Machine-learning estimates, not calculations

crystal	theory	remark	work per unit area to separate the interface into two free surfaces [J/m^2]
Pm-3m TbMg(100) on Pna21 CdP2(100)	surrogate r²SCAN+rVV10	this method failed a lab check: work of separation	2.3
CuTe(001) on YScO₃(100)	surrogate r²SCAN+rVV10	this method failed a lab check: work of separation	0.4
BaSiF₆(112̄0) on Cs₂PtCl₆(111)	surrogate r²SCAN+rVV10	-	0.3
Ir₃Si(101) on PtSn₂(111)	surrogate r²SCAN+rVV10	-	2.4